Estimates for ideal, clean interfaces

| Compound | Functional | Remark | W_sep [J m-2] |
|---|---|---|---|
| HoTe(100)/La2O2Te(103) | ML-predicted r²SCAN+rVV10 | this method failed a lab check: work of separation | 0.97 |
| K(110)/IrSb3(110) | ML-predicted r²SCAN+rVV10 | this method failed a lab check: work of separation | 1.22 |
| Mo2GaC(0001)/TaS2(0001) | ML-predicted r²SCAN+rVV10 | - | 2.68 |
| Cr(100)/SrTiN2(001) | ML-predicted r²SCAN+rVV10 | this method failed a lab check: work of separation | 1.12 |
| F-43m BP(111)A on P-6m2 GaSe(0001) | ML-predicted r²SCAN+rVV10 | - | 0.35 |
| PbF2(110) covered by Mg(0001) | ML-predicted r²SCAN+rVV10 | this method failed a lab check: a work of adhesion's change between two substrates | 0.77 |
| LuRh2(111)/YNiSb(110) | ML-predicted r²SCAN+rVV10 | this method failed a lab check: work of separation | 2.89 |
| PbSe(110)/CdSnAs2(101) | ML-predicted r²SCAN+rVV10 | - | 0.61 |
| LaRh2(100)/RbBr(100) | ML-predicted r²SCAN+rVV10 | this method failed a lab check: work of separation | 0.49 |
| Co2FeSi(110)/CoGa(110) | ML-predicted r²SCAN+rVV10 | - | 4.17 |
| TiC(100)/BaAg2(112) | ML-predicted r²SCAN+rVV10 | - | 1.45 |
| Ag2ZnSnS4(001)/Cs2PbCl6(100) | ML-predicted r²SCAN+rVV10 | - | 0.38 |